Neural-network predictions for possibly hypothetical materials (not calculations).

formula & symmetry & functional & r²SCAN energy gap with spin-orbit interaction [eV] \\
\hline
Ga$_{7}$BiSb$_{8}$ & F-43m & ML-r2SCAN+SOC & 0.01 \\
Rb$_{6}$Na$_{6}$Bi$_{2}$N$_{4}$O$_{19}$ & Pbcn & ML-r2SCAN+SOC & 2.90 \\
AgRhSe$_{2}$ & R-3m & ML-r2SCAN+SOC & 0.32 \\
C$_{12}$H$_{8}$BaF$_{2}$N$_{2}$ & C2/c & ML-r2SCAN+SOC & 3.02 \\
H$_{19}$C$_{12}$N$_{2}$O$_{7}$ & P1 & ML-r2SCAN+SOC & 2.85 \\
NaCdLaBr$_{6}$ & P-31c & ML-r2SCAN+SOC & 3.90 \\
C$_{26}$H$_{48}$O$_{2}$P$_{2}$Cd & P-1 & ML-r2SCAN+SOC & 4.06 \\
CsGa$_{3}$Te$_{8}$Cl$_{12}$ & P1 & ML-r2SCAN+SOC & 1.22 \\
C11H10O3N2S & Cm & ML-r2SCAN+SOC & 3.27 \\
NaCaF$_{3}$ & Pm-3m & ML-r2SCAN+SOC & 6.93 \\
BeCl2 & Ibam & ML-r2SCAN+SOC & 7.04 \\
Ba$_{3}$SnS & Pnma & ML-r2SCAN+SOC & 0.33 \\
K$_{2}$MgB$_{6}$O$_{11}$ & C2/c & ML-r2SCAN+SOC & 5.76 \\
CaHf15O31 & Pnna & ML-r2SCAN+SOC & 4.42 \\
Rb$_{2}$U$_{2}$Mn$_{3}$Te$_{6}$I$_{18}$ & C2/m & ML-r2SCAN+SOC & 0.62 \\
C16H21ClBrRu & P-3m1 & ML-r2SCAN+SOC & 1.60 \\